# ML estimates for materials that may not exist (not calculations)

## amorphous Sn21.8W5.1Ti4.7O68.4
ML-r2SCAN with HSE06's shift results
remark: a learned potential made the glass; this method failed a lab check
predicted Tauc-plot optical bandgap: 3.5 eV

## amorphous Bi81N19 oxide
ML-r2SCAN with HSE06's shift results
remark: a learned potential made the glass; this method failed a lab check
predicted Tauc-plot optical bandgap: 3.2 eV

## amorphous La17.4Hf11.3Al9.1O62.3
ML-r2SCAN with HSE06's shift results
remark: a learned potential made the glass; this method failed a lab check
predicted Tauc-plot optical bandgap: 5.5 eV

## amorphous Al26La7.6B6.4O60
ML-r2SCAN with HSE06's shift results
remark: a learned potential made the glass; this method failed a lab check
predicted Tauc-plot optical bandgap: 6.4 eV

## amorphous Fe78Nb22 oxide
ML-r2SCAN with HSE06's shift results
remark: a learned potential made the glass; this method failed a lab check
predicted Tauc-plot optical bandgap: 3.9 eV

## amorphous Al23.9Hf7.5Zr6O62.7
ML-r2SCAN with HSE06's shift results
remark: a learned potential made the glass; this method failed a lab check
predicted Tauc-plot optical bandgap: 5.6 eV

## amorphous AsPSeS (atomic ratio As:P:Se:S = 22:22:28:28)
ML-r2SCAN with HSE06's shift results
remark: a learned potential made the glass; this method failed a lab check
predicted Tauc-plot optical bandgap: 1.9 eV

## amorphous Si–Y–Al–O–N (26.6 at.% Si, 12.4 at.% Y, 3.9 at.% Al, 16 at.% O and 41.1 at.% N)
ML-r2SCAN with HSE06's shift results
remark: a learned potential made the glass; this method failed a lab check
predicted Tauc-plot optical bandgap: 4.2 eV

## amorphous Te13.7Hf12.7Ti7O66.7
ML-r2SCAN with HSE06's shift results
remark: a learned potential made the glass; this method failed a lab check
predicted Tauc-plot optical bandgap: 3.8 eV

## amorphous Ga96Nb4 oxynitride with 16% N
ML-r2SCAN with HSE06's shift results
remark: a learned potential made the glass; this method failed a lab check
predicted Tauc-plot optical bandgap: 3.2 eV

## amorphous Al50Hf42La8 oxynitride with 6% N
ML-r2SCAN with HSE06's shift results
remark: a learned potential made the glass; this method failed a lab check
predicted Tauc-plot optical bandgap: 5.0 eV

## amorphous ZnSb (atomic ratio Zn:Sb = 16:84)
ML-r2SCAN with HSE06's shift results
remark: a learned potential made the glass; this method failed a lab check
predicted Tauc-plot optical bandgap: 0.4 eV